Estimated by a model fitted to DFT

Formula & Theory & Work of separation [J/m²] \\
\hline
Cmcm NbB(001) on P42/mnm Ti2N(110) & ML-estimated r²SCAN+rVV10 & 4.5 \\
CdAs2O6(10-10) [P-31m] on a BaCl2(100) [Pnma] substrate & ML-estimated r²SCAN+rVV10 & 0.5 \\
LuMg(110) [Pm-3m] on a TmTl(110) [Pm-3m] substrate & ML-estimated r²SCAN+rVV10 & 2.2 \\
TaAs2(20-1) [C2/m] on a ZrRu(100) [Pm-3m] substrate & ML-estimated r²SCAN+rVV10 & 3.8 \\